Predictions of a model fitted to DFT for known or invented materials

Within ML-HSE06, LiGe2N3 [Cmc21] is found to have a refractive index of 2.1.
Within ML-HSE06, InCrO3 [R-3] is found to have a refractive index of 2.1.
FrCs3Nb4S4F16 [P4/nmm, no. 129] was studied in ML-r2SCANh, of the electrons alone, at long wavelengths, where its refractive index equals 1.61.
LiLaMo3O8 [P3m1, no. 156] was studied in ML-r2SCAN+U, where its refractive index equals 2.4.
Within ML-HSE06, of the electrons alone, at long wavelengths, AgTi6Ta3O20 [C2, no. 5] is found to have a refractive index of 2.2.
Within ML-HSE06, erbium orthoniobate [I41/amd, no. 141] is found to have a refractive index of 1.9.
CaGeOF2 [C2/m, no. 12] was studied in ML-HSE06, where its refractive index equals 1.7.
CoAs2SnO6 [R3] was studied in ML-r2SCAN+U and HSE06, where its refractive index equals 2.0.